Surrogate-model predictions (not simulated directly)

ML-r²SCAN with HSE06 band edges run on titanite-type CaAlSiO4F, N replacing O (N(O)), in the growth that favours it most (remark: further charges may be stable) finished: ΔEf(q = +2) with the Fermi energy at the VBM = -0.06 eV
ML-hybrid DFT (HSE06) run on Co2Mn3O8 in P4332 finished: atomic volume = 10.3 Å³ per atom
ML-DFT (r2SCAN) run on Hf2Zr3Co in Cmmm finished: ε2 at 2 eV excluding the intraband (Drude) term = 22.4
ML-DFT (r2SCAN) run on La7Zn8ThO24 in R32 finished: E_coh per atom = 5.42 eV atom⁻¹
ML-DFT (r2SCAN) run on CsIO4 in I41/a, at 300 K finished: phonon thermal diffusivity = 0.47 mm²/s
ML-DFT (r2SCAN) run on Ca3Au2Ga9 in Immm finished: unscreened Drude plasma frequency ħω_p = 4.18 eV
ML-r²SCAN+U and PBEsol+U run on CdSr3Co4O12 in P1 finished: Δn = 0.889
ML-DFT (r2SCAN) run on Sc2ZrRh3 in P4/mmm finished: ε2 at 1 eV excluding the intraband (Drude) term = 25.7